Crystal; Space group; Method; Result
Tl2CdSnSe4; I-42m; ML-r2SCAN meta-GGA; electronic dielectric permittivity ε_el (r2SCAN meta-GGA) 8.6
orthorhombic SrFeTi4O10; Amm2; ML-r2SCAN+U and HSE06; high-frequency dielectric constant 4.59
cubic SrY2O4; Fd-3m; ML-r2SCAN meta-GGA; high-frequency dielectric constant 3.50
NbAsO4; Pnna; ML-r2SCAN meta-GGA; electronic dielectric permittivity ε_el (r2SCAN meta-GGA) 5.07
hexagonal BeAl2Te4; P-6m2; ML-r2SCAN and r2SCAN+rVV10; high-frequency dielectric constant 7.31
tetragonal Ba3Al2O6; I4/mmm; ML-r2SCAN meta-GGA; high-frequency dielectric constant 3.79
trigonal SnGe2O6; P-31m; ML-DFT (PBEsol); high-frequency dielectric constant 4.60
rhombohedral CuFeO2; R-3m; ML-HSE06 hybrid DFT; high-frequency dielectric constant 6.47
rhombohedral La9Al5Se21; R3; ML-r2SCAN meta-GGA; high-frequency dielectric constant 7.07
orthorhombic In2Si2Ge4C3N14; Pma2; ML-r2SCAN meta-GGA; electronic dielectric permittivity ε_el (r2SCAN meta-GGA) 3.99
orthorhombic Li3OsH6; Pnma; ML-HSE06 hybrid DFT; high-frequency dielectric constant 3.89
orthorhombic TaV7Ag24Se32; Pban; ML-HSE06 hybrid DFT; high-frequency dielectric constant 7.08
CsLu(BH4)4; I41/a; ML-HSE06 hybrid DFT; high-frequency dielectric constant 2.38
orthorhombic CsCuUSe3; Cmcm; ML-r2SCAN+rVV10 and HSE06; high-frequency dielectric constant 5.77
BaV2O6; Amm2; ML-r2SCAN meta-GGA; high-frequency dielectric constant 4.21
rhombohedral Rb3Cu3P2; R-3m; ML-HSE06 hybrid DFT; high-frequency dielectric constant 5.69
monoclinic KCrGeSe3; P21/m; ML-HSE06 hybrid DFT; high-frequency dielectric constant 7.90
hexagonal RbLiCaZrF8; P-62m; ML-HSE06 hybrid DFT; high-frequency dielectric constant 2.19
LaO(O2); Cmcm; ML-r2SCAN meta-GGA; high-frequency dielectric constant 5.96
trigonal InAl2F9; P321; ML-r2SCAN meta-GGA; high-frequency dielectric constant 1.99
trigonal Pd3Te2S8; P-3m1; ML-HSE06 hybrid DFT; high-frequency dielectric constant 8.0
cubic Y3Al3V2O12; Ia-3d; ML-HSE06 hybrid DFT; high-frequency dielectric constant 3.67
Na2Ag2HgRuF11; P1; ML-HSE06 hybrid DFT; high-frequency dielectric constant 3.02
triclinic GaTaSe2Te2; P1; ML-r2SCAN and r2SCAN+rVV10; high-frequency dielectric constant 10.2
trigonal MoP2S2; P3m1; ML-r2SCAN+rVV10 and HSE06; high-frequency dielectric constant 10.0
orthorhombic InTlBr4; Pnna; ML-HSE06 hybrid DFT; high-frequency dielectric constant 3.80
monoclinic Gd5V2O12; C2; ML-PBEsol+U; high-frequency dielectric constant 5.31
Sr4TeSe2S; Pmm2; ML-r2SCAN meta-GGA; electronic dielectric permittivity ε_el (r2SCAN meta-GGA) 4.78
tetragonal Na2MgSnSe4; I-4; ML-r2SCAN meta-GGA; high-frequency dielectric constant 4.49
monoclinic CdGe(VO4)2; C2/m; ML-r2SCAN meta-GGA; high-frequency dielectric constant 4.03
triclinic Cs6Ta5NbBrF35; P1; ML-r2SCAN meta-GGA; electronic dielectric permittivity ε_el (r2SCAN meta-GGA) 2.15
triclinic Cu3FeRh4O9; P1; ML-HSE06 hybrid DFT; high-frequency dielectric constant 7.62